All values below are estimates from a machine-learned model of what the named method would give, not calculations or measurements. Some random noise has been added.

In estimated HSE06, the total vacancy-dopant binding energy associated with a vacant site bordered by two Bi and one B in substitutional positions in diamond-cubic Ge (#227) (remark: all defects neutral) is about 3.6 eV.
Property: pair binding energy (energy cost of separating the pair) for neutral pair from neutral constituents; system: Ni on Si's site next to interstitial Fe in zinc-blende SiGe (F-43m, an ordered alloy); estimated HSE06 value: about 1.86 eV.
With estimated HSE06, the stepwise interstitial binding energy for Si containing vanadium at an interstitial site attached to a vacancy whose nearest neighbours include one Sn (remark: all defects neutral) is 2.6 eV.
The trap binding energy (last interstitial only, all species neutral, positive if trapped) for the S_i defect held at the Bi4V cluster in diamond-cubic Ge (Fd-3m), according to estimated HSE06, is 0.7 eV.
Estimated HSE06 puts the E_b (neutral defects, positive = bound) for the Mn–Ag complex (Mn_Si–Ag_Ge) in zinc blende Si0.5Ge0.5 (chemically ordered alloy) at 0.9 eV.
What does estimated HSE06 give for the E$_b$ (positive = bound) for neutral defects of a Cd–Mg defect pair (CdSi–MgSi) in diamond cubic elemental silicon (Fd$\bar{3}$m)? 1.20 eV.
We report the estimated HSE06 binding energy (positive if they attract) (between neutral defects) for copper in an interstitial position next to indium on the silicon site in zinc-blende Si0.5Ge0.5 (F-43m, #216, ordered mixed crystal) as 1.38 eV.
The binding energy of the added interstitial obtained with estimated HSE06 for an interstitial hafnium atom bound to the vacancy-dopant cluster S4V in diamond-cubic Ge (Fd-3m) (remark: all defects neutral) is 2.8 eV.
Within estimated HSE06, the complex binding energy for neutral defects (isolated defects minus complex) for the fluorine-zirconium pair (F_i–Zr_i) in diamond-cubic germanium comes to about 1.58 eV.
The estimated HSE06 data give the association energy (neutral defects, energy released on pairing) for Ni on Si's site next to interstitial O in zinc-blende SiGe (F-43m, an ordered alloy) as about 0.6 eV.
Applied to the vacancy-dopant cluster ZnV in diamond-cubic Ge (Fd-3m) with the tantalum interstitial attached, estimated HSE06 gives the interstitial binding energy (relative to the existing neutral cluster and a distant neutral interstitial, positive if bound) as 3.2 eV.
We report the estimated HSE06 incremental interstitial binding energy for a single aluminum interstitial added to the Bi2V cluster in Si-I (remark: all defects neutral) as 3.9 eV.
Density functional theory with estimated HSE06 puts the interstitial-to-cluster binding energy for a single vanadium interstitial trapped by a vacancy whose nearest neighbours include three Zn in diamond-cubic Ge (remark: all defects neutral) at 2.3 eV.
The value we adopt for the estimated HSE06 total binding energy (neutral cluster relative to all its separate neutral parts, positive if bound) of a complex of one vacancy and one C and one Si on adjoining lattice sites in diamond-cubic Ge is 0.1 eV.
The value we adopt for the estimated HSE06 binding energy (positive if they attract) (between neutral defects) of the complex formed by interstitial manganese and interstitial hafnium in zinc-blende Si0.5Ge0.5 (alloy with ordered site occupancy) is 1.11 eV.
With exchange and correlation described by estimated HSE06, the binding energy of the complex for neutral pair from neutral constituents (> 0 is attractive) for Ba on Si's site next to H on Si's site in diamond cubic Si (Fd-3m) is 3.32 eV.
In this work, the binding energy of the complex (energy cost of separating the pair) for neutral pair from neutral constituents for the Fe–Te complex (Fe_Si–Te_Si) in silicon-I at the estimated HSE06 level is 2.2 eV.
Note that the estimated HSE06 full dissociation energy (cost of separating the cluster into a vacancy and individual dopants, all neutral) for the dopant-decorated vacancy Sb2Se2V in diamond-cubic Ge (Fd-3m) is 7.1 eV.
